(011̄2)-oriented intermetallic Ta₃Fe₂Ru surface [P3̄m1] by ML-r2SCAN meta-GGA => surface formation energy 2.66 J/m^2